A fitted model's guesses for materials that may not exist

## Ba₂AmMoO₆ in Ama2, at 300 K
ML-r²SCAN+U results
κ_L (isotopically pure): 1.8 W m-1 K-1

## KAsN₂ in I4̄2d
ML-r2SCAN results
κ_L (avg., isotopically pure, 300 K, r2SCAN-BTE): 8 W m-1 K-1

## K4Ag2InAlAs4 in C2/m, temperature: 300
ML-r²SCAN+rVV10 results
κ_L (avg., isotopically pure, 300 K, r2SCAN-BTE): 0.7 W m-1 K-1

## CaLaAgTe2S in Cmcm, at 300 K
ML-r²SCAN+rVV10 results
κ_L (isotopically pure): 1.3 W m-1 K-1

## CuZrTiO₅ in P2₁2₁2₁, at 300 K
ML-r²SCAN+U results
κ_L (isotopically pure): 3 W m-1 K-1

## Nd₃Ti₄O₁₂ in Pnma, at 300 K
ML-r²SCAN+U results
κ_L (isotopically pure): 3.1 W m-1 K-1

## La₂O₂Se in P3̄m1, temperature: 300
ML-r2SCAN results
κ_L (avg., isotopically pure, 300 K, r2SCAN-BTE): 11 W m-1 K-1

## NiSO₄ in Pmn2₁, at 300 K
ML-r2SCAN results
κ_L (isotopically pure): 7 W m-1 K-1

## Zn₂GeSiN₄ in Pmn2₁, at 300 K
ML-r2SCAN results
κ_L (isotopically pure): 61 W m-1 K-1

## SnZrF6 in P-31c, at 300 K
ML-r2SCAN results
κ_L (isotopically pure): 0.8 W m-1 K-1

## K₄Pa₃NbO₁₂ in Im3̄m, temperature: 300
ML-r2SCAN results
κ_L (avg., isotopically pure, 300 K, r2SCAN-BTE): 3.2 W m-1 K-1

## ThOSe in P4/nmm, temperature: 300
ML-r²SCAN+rVV10 results
κ_L (avg., isotopically pure, 300 K, r2SCAN-BTE): 8 W m-1 K-1